Estimates for ideal, clean interfaces

Task: estimate the ML-r2SCAN+rVV10 result for P4/mmm TiAl(001) on P6/mmm ThNi2(0001).
Answer: work of separation per unit area 4.98 J m⁻²

Q: What does ML-r2SCAN+rVV10 give for a TmAu(100)/Bi2Ru2O7(100) junction?
A: The work of separation per unit area is 4.47 J m⁻².

Task: estimate the ML-r2SCAN+rVV10 result for V(110) bonded to niobium monoxide-structured NbO(110) (remark: this method has passed no lab check, and failed one on pairs that react).
Answer: interface separation energy 4.08 J m⁻²

Task: estimate the ML-r2SCAN+rVV10 result for a LiO(10-12)/BaSnO3(100) junction.
Answer: work of separation per unit area 1.58 J m⁻²

Task: estimate the ML-r2SCAN+rVV10 result for a MnGa(001)/ScPtSb(100) junction (remark: this method failed a lab check: work of separation).
Answer: work of separation per unit area 2.5 J m⁻²

Task: estimate the ML-r2SCAN+rVV10 result for an IrGe(011)/HfMo2(100) junction.
Answer: work of separation per unit area 4.7 J m⁻²

Q: What does ML-r2SCAN+rVV10 give for a Zn(0001)/Ru(0001) junction?
A: The work of separation per unit area is 3.98 J m⁻².

Task: estimate the ML-r2SCAN+rVV10 result for P63/mmc AlTi4N3(0001) on F-43m InAs(100) (remark: this method failed a lab check: work of separation).
Answer: work of separation per unit area 3.29 J m⁻²

Task: estimate the ML-r2SCAN+rVV10 result for a HoTl(100)/NbO(100) junction.
Answer: work of separation per unit area 3.15 J m⁻²

Q: What does ML-r2SCAN+rVV10 give for Pnma Nb2C(100) on C2/c GdNbO4(110) (remark: this method failed a lab check: work of separation)?
A: The work of separation per unit area is 2.03 J m⁻².

Q: What does ML-r2SCAN+rVV10 give for a PtSi(011)/Tc(0001) junction?
A: The work of separation per unit area is 3.44 J m⁻².

Task: estimate the ML-r2SCAN+rVV10 result for a Bi2O2Te(103)/SiGe(110) junction.
Answer: work of separation per unit area 1.42 J m⁻²

Task: estimate the ML-r2SCAN+rVV10 result for Pm-3m TiRe(100) on P6/mmm LaGa2(0001).
Answer: work of separation per unit area 4 J m⁻²

Task: estimate the ML-r2SCAN+rVV10 result for a NbP(001)/YPt3(100) junction.
Answer: work of separation per unit area 5.07 J m⁻²

Q: What does ML-r2SCAN+rVV10 give for K(110) bonded to δ-MoN-structured MoN(10−11) (remark: this method has passed no lab check, and failed one on pairs that react)?
A: The interface separation energy is 1.09 J m⁻².

Q: What does ML-r2SCAN+rVV10 give for Cmc21 Ag2GeS3(100) on R-3m TlErS2(0001)?
A: The work of separation per unit area is 0.24 J m⁻².